Surrogate-model predictions for possibly hypothetical materials (not calculations).

ML-r²SCAN+rVV10 run on a-Ta₅₃Sb₄Te₁₅Se₂₈ (at.%) (remark: a learned potential made the glass) finished: formation energy per atom = -0.37 eV atom⁻¹
ML-r²SCAN run on SnSi₂O₅ (space group P4/mnc) finished: direction-averaged coefficient of linear thermal expansion (CLTE) at room temperature = 8.6 ×10⁻⁶ K⁻¹
ML-r²SCAN+rVV10 with HSE06 band edges run on In₄Te₃ (010) [Pnnm] with a LaZn₅ (101̄0) [P6/mmm] overlayer (remark: this method failed a lab check) finished: ΦBn = 0.15 eV
ML-r²SCAN+rVV10 run on amorphous Fe35Zn24Sn21Zr20 oxide (remark: a learned potential made the glass) finished: formation energy per atom = -2.28 eV atom⁻¹
ML-r²SCAN, quasi-harmonic to first order run on Hf₄PdB (space group P4/mcc) finished: mean linear thermal expansion coefficient at room temperature from r2SCAN = 7.8 ×10⁻⁶ K⁻¹
ML-HSE run on TlBaP₃O₉ (space group P6̄m2) finished: estimated bandgap = 5.99 eV
ML-HSE run on NiAl₁₀O₁₆ (space group R3m), Ni-site Mn (Mn_Ni) (remark: further charges may be stable) finished: ε(0/-) − Ev = 4.70 eV
ML-r²SCAN with HSE06 band edges run on ScPd₃/SiGe (110) (remark: this method failed a lab check) finished: ΦBn = 0.68 eV
ML-r²SCAN with HSE06's shift run on a-Ge₁₇Te₄₀Se₄₃ (at.%) (remark: a learned potential made the glass; this method failed a lab check) finished: estimated Tauc gap = 0.98 eV
ML-G0W0 with spin-orbit coupling run on BaSr₂Hf₂TiO₉ (space group C2/c) finished: estimated bandgap = 4.53 eV
ML-r²SCAN run on YSc₈Co₈Pt₃ (space group P1) finished: ωp = 2.20 eV
ML-r²SCAN run on Y₅Cu₃Ba (space group P6₃/mcm) finished: formation energy from the elements = -0.06 eV atom⁻¹
ML-r²SCAN+rVV10 run on Cs₃KF₄ (space group Cmmm), (010) face finished: surface formation energy = 0.26 J m⁻²
ML-r²SCAN and r²SCAN+rVV10 run on Ba₃Ge₂P₄ (space group C2/c) finished: static dielectric constant = 18.2
ML-HSE run on Na₂NiHfO₄ (space group P2/m) finished: electronic dielectric constant = 3.51
ML-r²SCAN+U+rVV10 run on RbAsO₃ (space group Pbcm), (010) face finished: ionization energy = 6.92 eV
ML-r²SCAN+rVV10 run on Cs11HfBi21Se4S35 (space group P21) finished: formation energy from the elements = -0.82 eV atom⁻¹
ML-r²SCAN+U run on Pb₂FeWO₆ (space group Immm), Fe–W antisite pair, charge: 0 finished: formation energy of a close antisite pair = 1.41 eV
ML-r²SCAN run on TiCu₂Al/GaP (100) finished: interfacial energy = 0.76 J m⁻²
ML-r²SCAN with HSE06's shift run on amorphous La80B20 oxide (remark: a learned potential made the glass; this method failed a lab check) finished: estimated Tauc gap = 5.17 eV
an ML model of a learned potential run on a-Ge₃₃As₁₂S₅₅ (at.%) finished: ρ = 3.16 g/cm^3
ML-HSE06 + SOC run on ZnSTe (Te fraction 0.5)/Al₀.₅₆₂₅Ga₀.₄₃₇₅As₀.₀₆₂₅P₀.₉₃₇₅ interface, pseudomorphic on ZnSe(001) (remark: this method failed a lab check) finished: valence band offset (first layer relative to the second layer) = 0.22 eV
ML-r²SCAN+rVV10 run on Sr₃V₂O₈ (0001) [R3̄m]/Ni (110) [Fm3̄m] interface, coincidence cell 4 (remark: this method failed a lab check) finished: work per unit area to separate the interface into two free surfaces = 1.52 J m⁻²
ML-r²SCAN+rVV10 run on MnAlLa₆ (space group C2), (101) face finished: surface formation energy = 0.94 J m⁻²